tetragonal MgBeSi₂P₄ (I4̄), Si antisite on the Mg site, growth conditions most conducive to defect formation / ML-r2SCAN with HSE06 band edges (remark: further charges may be stable) / charge-state +2 formation energy (EF at the VB maximum) -1.6 eV
hexagonal cadmium selenide (CdSe) (P6₃mc), interstitial Se, growth conditions most conducive to defect formation / ML-r2SCAN with HSE06 band edges (remark: further charges may be stable) / charge-state +2 formation energy (EF at the VB maximum) 1.0 eV
Mg3SeO6 (R-3), interstitial O, in the growth that favours it most / ML-r2SCAN with HSE06 band edges (remark: further charges may be stable) / charge-state +2 formation energy (EF at the VB maximum) 1.9 eV
monoclinic K₆Si₂O₇ (P2₁/c), C substitutional on O, growth conditions most conducive to defect formation / ML-r2SCAN with HSE06 band edges (remark: further charges may be stable) / charge-state +2 formation energy (EF at the VB maximum) 0.8 eV
orthorhombic Ba₆Cd₂Bi₂Se₄S₇ (Pmc2₁), Cd antisite on the Se site, growth conditions most conducive to defect formation / ML-r2SCAN+rVV10 with HSE06 band edges (remark: further charges may be stable) / charge-state +2 formation energy (EF at the VB maximum) -0.3 eV
SrCa2PbSe4 (P4/mmm), Se vacancy, in the growth that favours it most / ML-r2SCAN with HSE06 band edges (remark: further charges may be stable) / charge-state +2 formation energy (EF at the VB maximum) -0.2 eV
rhombohedral Sc₃GaO₆ (R3̄), Al substitutional on Sc, growth conditions most conducive to defect formation / ML-r2SCAN with HSE06 band edges (remark: further charges may be stable) / charge-state +2 formation energy (EF at the VB maximum) -0.1 eV
RaVPb2O7 (P-1), Ra on Pb's site, in the growth that favours it most / ML-r2SCAN with HSE06 band edges (remark: further charges may be stable) / charge-state +2 formation energy (EF at the VB maximum) 0.8 eV
tetragonal Sr₂La₂MgSO₉ (I4/m), Mn substitutional on Mg, growth conditions most conducive to defect formation / ML-r2SCAN with HSE06 band edges (remark: further charges may be stable) / charge-state +2 formation energy (EF at the VB maximum) -4.5 eV
tetragonal TaMn₂Sn₂Te₃Se₂ (I4̄2m), Se monovacancy, growth conditions most conducive to defect formation / ML-r2SCAN+rVV10 with HSE06 band edges (remark: further charges may be stable) / charge-state +2 formation energy (EF at the VB maximum) 1.6 eV
AlN (P63mc), C on N's site, in the growth that favours it most / ML-r2SCAN with HSE06 band edges (remark: further charges may be stable) / charge-state +2 formation energy (EF at the VB maximum) 1.3 eV
rhombohedral tricalcium tungstate (Ca₃WO₆) (R3̄), Pt substitutional on O, growth conditions most conducive to defect formation / ML-r2SCAN with HSE06 band edges (remark: further charges may be stable) / charge-state +2 formation energy (EF at the VB maximum) -2.2 eV